crystal & space group & system & functional & remark & result \\
\hline
CsK₃Sr₂Sn₂ intermetallic & Pm & - & ML-r2SCAN & - & hole mass 2.0 m_e \\
YAl(BO3)2 & P63/m & - & ML-r2SCAN & - & mean linear thermal expansion at 300 K 4 ppm/K \\
Cd₀.₁₂₅Mg₀.₈₇₅Se₀.₈₇₅Te₀.₁₂₅/Cd₀.₁₂₅Mg₀.₈₇₅S₀.₉₃₇₅Se₀.₀₆₂₅ heterojunction, coherently strained to (110)-oriented InP & - & - & ML-HSE06 with spin–orbit coupling & this method failed a lab check & electron barrier from the first layer into the second -0.1 eV \\
BeSiIn₂P₄ & I4̄ & temperature: 300 & ML-r2SCAN & - & mean lattice thermal conductivity with one isotope of each element at 300 K by the Boltzmann equation in r2SCAN 30 W/(m K) \\
amorphous Al86Mg14 oxynitride with 50% N & - & - & ML-r2SCAN & a learned potential made the glass & static dielectric constant 10 \\
rubidium protactinium uranium sulfide Rb₂PaUS₆ & Fm3̄m & - & ML-HSE06, on the structure from r2SCAN+rVV10 & - & electronic permittivity in HSE06 7.5 \\
Hf₂Pd on an InP(001) substrate & - & - & ML-r2SCAN with HSE06 band edges & this method failed a lab check & electron barrier 0.3 eV \\
MgSr₃BaRbSbTe₄ & P4/nmm & - & ML-r2SCAN & - & mean lattice thermal conductivity with one isotope of each element at 300 K by the Boltzmann equation in r2SCAN 2.9 W/(m K) \\
Ru₃Zn/a-ZrO₂ stack & - & - & ML-r2SCAN & a learned potential made the glass & unrelaxed work of separation 1.6 J/m² \\
Ba3OSeS & P21/m & N on O's site & ML-HSE06 & further charges may be stable & transition level above valence band (0/-1) 2.0 eV \\
MgCs₂P₂S₆ & P2₁/c & - & ML-r2SCAN & - & electronic permittivity by r2SCAN 3.9 \\
strontium thallium selenide Sr₂Tl₃Se₆ & P1 & - & ML-r2SCAN & - & static dielectric constant 20 \\
TaNi₃ on a Si(110) substrate & - & - & ML-r2SCAN & - & interface energy 0.2 J/m² \\
orthorhombic FeCsO₂ & - & (010) facet, from the bulk band edges & ML-r2SCAN+U & - & ionization potential 4.2 eV \\
Ca4WN4 & P4/nmm & - & ML-r2SCAN & - & bulk modulus 86 GPa \\
amorphous Ti67Al33 oxide & - & - & ML-r2SCAN & a learned potential made the glass & static dielectric constant 22 \\